TiNi3 on InGaAs2(001) by ML-r2SCAN -> interfacial energy γ 1.13 J m⁻²
TaSi2 on GaN(0001) by ML-r2SCAN -> interfacial energy γ 1.72 J m⁻²
ZrBi on Ge(111) by ML-r2SCAN -> interfacial energy γ 0.21 J m⁻²
Co2P on 4H-SiC(0001) by ML-r2SCAN -> interfacial energy γ 1.48 J m⁻²
TaRh3/ZnTe(001) interface by ML-r2SCAN -> interfacial energy γ 1.08 J m⁻²
Zr5Ge3/InAlAs2(001) interface by ML-r2SCAN -> interfacial energy γ 0.10 J m⁻²
Nb3Pb/β-Ga2O3(100) interface by ML-r2SCAN -> interfacial energy γ -0.18 J m⁻²
Pt5Ga3/Ga2AsSb(001) interface by ML-r2SCAN -> interfacial energy γ 0.38 J m⁻²
LaH2 on GaN(000-1) by ML-r2SCAN -> interfacial energy γ 0.46 J m⁻²
TaNi2Ga/AlSb(001) interface by ML-r2SCAN -> interfacial energy γ 0.79 J m⁻²
MoIr/6H-SiC(000-1) interface by ML-r2SCAN -> interfacial energy γ 1.30 J m⁻²
Sc2Pt/InP(100) interface by ML-r2SCAN -> interfacial energy γ -0.73 J m⁻²
Nb3Sn on AlGaAs2(110) by ML-r2SCAN -> interfacial energy γ 0.76 J m⁻²
Sr/BAs(001) interface by ML-r2SCAN -> interfacial energy γ -1.97 J m⁻²
Mo3Si/c-BN(110) interface by ML-r2SCAN -> interfacial energy γ 3.97 J m⁻²
ZrNi3 on Ge(110) by ML-r2SCAN -> interfacial energy γ 0.60 J m⁻²
RhBi/GaN(0001) interface by ML-r2SCAN -> interfacial energy γ 1.64 J m⁻²
Sr5Si3/N-terminated diamond(110) interface by ML-r2SCAN -> interfacial energy γ 4.59 J m⁻²
TaNi3/c-BN(110) interface by ML-r2SCAN -> interfacial energy γ 3.89 J m⁻²
RhSn2 on Ga2AsSb(110) by ML-r2SCAN -> interfacial energy γ 0.66 J m⁻²
CaBi2/AlGaAs2(001) interface by ML-r2SCAN -> interfacial energy γ -0.18 J m⁻²
Pt2Si/AlGaN2(10-10) interface by ML-r2SCAN -> interfacial energy γ 1.44 J m⁻²
VCoSi/AlGaAs2(110) interface by ML-r2SCAN -> interfacial energy γ 1.83 J m⁻²
Ti3Au/AlN(000-1) interface by ML-r2SCAN -> interfacial energy γ 1.76 J m⁻²